Output of a DFT surrogate for known or invented materials (not calculations):

| compound | symmetry | case | theory | remark | (0/−) thermodynamic transition level above the valence band edge [eV] |
|---|---|---|---|---|---|
| SnLuF₇ | P2₁/c | zinc substitutional on fluorine (ZnF) | ML-r2SCAN with HSE06 band edges | further charges may be stable | 6.05 |
| Cd2MgSnTe4 | I-42m | Cd vacancy | ML-DD-RSH-CAM | further charges may be stable | 0.20 |
| BeHg₃S₄ | P3₁ | antisite mercury on the sulfur sublattice (HgS) | ML-r2SCAN+rVV10 with HSE06 band edges | further charges may be stable | 1.65 |
| PtMgSr₃O₆ | R3̄c | zirconium substitutional on oxygen (ZrO) | ML-DFT-HSE06 | further charges may be stable | 2.81 |